Estimated by a model fitted to DFT

crystal, space group, system, functional, result
wurtzite AlN, -, calcium–rhenium defect pair (CaAl–ReAl), ML-predicted HSE, "E_b (E_F at midgap, positive = bound) 0.73 eV"
4H-SiC, "P6₃mc, no. 186", gallium–carbon defect pair (Ga_C–Cᵢ), ML-HSE, "E_b (neutral pair from neutral constituents, positive = bound) 1.91 eV"
monoclinic Ga₂O₃, -, lithium–vacancy defect pair (LiGa–VGa), estimated HSE, "E_b (Li_Ga• + V_Ga• -> (Li_Ga-V_Ga)••, positive = bound) 1.03 eV"
monoclinic HfO₂, "P2₁/c, no. 14", titanium–hydrogen defect pair (Ti_Hf–Hᵢ), ML-estimated HSE, "E_b (neutral pair from neutral constituents, positive = bound) 2.28 eV"
α-Al2O3, R-3c, interstitial Cl next to interstitial Cu, surrogate HSE, "E_b (Clᵢ• + Cuᵢ• -> (Clᵢ-Cuᵢ)••, positive = bound) 0.44 eV"
tetragonal GeO₂, -, manganese–hydrogen defect pair (Mn_Ge–Hᵢ), ML-estimated HSE, "E_b (Mn_Ge′ + Hᵢ• -> (Mn_Ge-Hᵢ)×, positive = bound) 0.82 eV"
alpha-GaN, -, oxygen–manganese defect pair (O_N–Mnᵢ), surrogate HSE, "E_b (O_N• + Mnᵢ•• -> (O_N-Mnᵢ)•••, positive = bound) -1.32 eV"
molybdenite (MoS₂), "P6₃/mmc, no. 194", germanium–chlorine defect pair (Ge_Mo–Clᵢ), estimated HSE, "E_b (Ge_Mo′ + Clᵢ• -> (Ge_Mo-Clᵢ)×, positive = bound) 1.01 eV"
beta-Si₃N₄, -, iodine–selenium defect pair (IN–SeN), ML-HSE, "E_b (I_N•• + Se_N• -> (I_N-Se_N)•••, positive = bound) -0.9 eV"
zinc-blende SiGe, -, "antimony–scandium defect pair (SbGe–ScSi), ordered alloy structure", ML-estimated HSE, "E_b (neutral pair from neutral constituents, positive = bound) 1.66 eV"
hafnon (HfSiO₄), -, gallium–antimony defect pair (GaHf–SbSi), surrogate HSE, "E_b (E_F at the VBM, positive = bound) 0.08 eV"
3C-GaP, -, chlorine–tin defect pair (ClP–SnGa), ML-predicted HSE, "E_b (Cl_P× + Sn_Ga• + 2 e⁻ -> (Cl_P-Sn_Ga)′, positive = bound) 0.73 eV"
bixbyite In₂O₃, "Ia-3, no. 206", beryllium–calcium defect pair (BeIn–CaIn), estimated HSE, "E_b (Be_In• + Ca_In′ -> (Be_In-Ca_In)×, positive = bound) 1.1 eV"
alpha-CaF₂, -, carbon–oxygen defect pair (C_F–Oᵢ), ML-estimated HSE, "E_b (E_F at midgap, positive = bound) 4.34 eV"
InGaZnO4, P2/m, "Ge on In's site next to Re on In's site, an ordered alloy", ML-estimated HSE, "E_b (Ge_In• + Re_In••• -> (Ge_In-Re_In)••••, positive = bound) -0.76 eV"
anatase TiO₂, "I4₁/amd, no. 141", chlorine–fluorine defect pair (Cl_O–Fᵢ), surrogate HSE, "E_b (Cl_O••••••• + Fᵢ′ -> (Cl_O-Fᵢ)••••••, positive = bound) 1.35 eV"
hexagonal BN, -, tungsten–potassium defect pair (W_B–Kᵢ), ML-predicted HSE, "E_b (W_B× + Kᵢ• -> (W_B-Kᵢ)•, positive = bound) 0.97 eV"
hexagonal La₂O₃, -, carbon–silicon defect pair (CLa–SiLa), ML-HSE, "E_b (neutral pair from neutral constituents, positive = bound) 2.46 eV"
ZnTe, F-43m, B on Zn's site next to P on Te's site, ML-HSE, "E_b (E_F at the CBM, positive = bound) 0.14 eV"
monoclinic ZrO₂, "P2₁/c, no. 14", chromium–hydrogen defect pair (Crᵢ–Hᵢ), estimated HSE, "E_b (Crᵢ•• + Hᵢ• -> (Crᵢ-Hᵢ)•••, positive = bound) -0.14 eV"
diamond cubic Si, -, silver–manganese defect pair (AgSi–MnSi), ML-estimated HSE, "E_b (neutral pair from neutral constituents, positive = bound) 1.4 eV"
α-quartz SiO2, P3221, Ga on Si's site next to Sc on Si's site, ML-estimated HSE, "E_b (E_F at midgap, positive = bound) -1.21 eV"
monoclinic HfZrO₄, "Pc, no. 7", "beryllium–tungsten defect pair (BeHf–WHf), ordered alloy structure", ML-predicted HSE, "E_b (Be_Hf× + W_Hf•• -> (Be_Hf-W_Hf)••, positive = bound) 0.58 eV"